These calculated values have been blurred a little, so none is exact.

For a Cl-on-Te substitution complexed with an In-on-Cd substitution (ClTe–InCd) in zinc-blende cadmium(II) telluride, the pair binding energy (Cl_Te• + In_Cd• -> (Cl_Te–In_Cd)••, positive means attraction) at the approximate HSE level of theory is -0.39 eV.
Result for a F-on-C substitution complexed with a P-on-Si substitution (FC–PSi) in 4H-carborundum, approximate HSE level, pair binding energy (F_C• + P_Si• -> (F_C–P_Si)••, positive means attraction): 0.18 eV.
Modelling a S-on-N substitution complexed with a N vacancy (SN–VN) in wurtzite aluminium nitride (P6_3mc) with approximate r²SCAN, one finds that the pair binding energy (S_N• + V_N′ -> (S_N–V_N)×, positive means attraction) is about 1.41 eV.
In the case of an Al-on-In substitution complexed with a Mg-on-In substitution (AlIn–MgIn) in cubic diindium trioxide (remark: the host may rearrange around Al_In–Mg_In(+1)), the pair binding energy (Al_In• + Mg_In× -> (Al_In–Mg_In)•, positive means attraction) from approximate HSE is 0.1 eV.
Modelling a Cl-on-O substitution complexed with a Mg-on-Ga substitution (ClO–MgGa) in β-gallium sesquioxide (C2/m) with approximate r²SCAN, one finds that the pair binding energy (Cl_O• + Mg_Ga× -> (Cl_O–Mg_Ga)•, positive means attraction) is 0.72 eV.
According to approximate r²SCAN, the pair binding energy (Be_Ga′ + C_O•••• -> (Be_Ga–C_O)•••, positive means attraction) for Be on Ga's site next to C on O's site in β-Ga2O3 (C2/m) equals 2.29 eV.
The approximate HSE data give the pair binding energy (Fermi level at the valence band maximum, positive means attraction) for a B-on-Ga substitution complexed with the F interstitial (B_Ga–F_i) in wurtzite gallium mononitride (P6_3mc) (remark: B_Ga–F_i(+1) can rearrange into a lower defect; B_Ga–F_i can rearrange into a lower defect; the host may rearrange around B_Ga–F_i(+1); F_i can rearrange into a lower defect) as 1.2 eV.
The entry for an Al-on-Si substitution complexed with a vanadium-on-Si substitution in 4H-carborundum records the approximate r²SCAN pair binding energy (Al_Si′ + vanadium_Si• -> (Al_Si–vanadium_Si)×, positive means attraction) as 0.62 eV.
In this work, the pair binding energy (P_Si• + F_i× -> (P_Si–F_i)•, positive means attraction) for a P-on-Si substitution complexed with the F interstitial (P_Si–F_i) in low quartz (silicon(IV) oxide) (remark: F_i can rearrange into a lower defect) at the approximate r²SCAN level is about 0.27 eV.
With exchange and correlation described by approximate HSE, the pair binding energy (Ba_Hf′′ + Ba_Hf′′ -> (Ba_Hf–Ba_Hf)′′′′, positive means attraction) for a Ba-on-Hf substitution complexed with a Ba-on-Hf substitution (BaHf–BaHf) in m-hafnium(IV) oxide is 0.34 eV.
Checked the approximate HSE pair binding energy (Fermi level at the conduction band minimum, positive means attraction) for a F-on-O substitution complexed with a Sr-on-Zr substitution (FO–SrZr) in monoclinic zirconium(IV) oxide (P2_1/c) and got 0.78 eV.
When Hf on Si's site next to interstitial O in beta-Si3N4 (P63/m) (remark: the host may rearrange around O_i(-2)) is treated with approximate PBE0, the pair binding energy (Hf_Si× + O_i′′ -> (Hf_Si–O_i)′′, positive means attraction) is about 1.3 eV.
The value we adopt for the approximate HSE pair binding energy (O_i× + O_i× -> (O_i–O_i)×, positive means attraction) of the O interstitial complexed with the O interstitial (O_i–O_i) in diamond cubic elemental silicon (Fd-3m) is 0.3 eV.
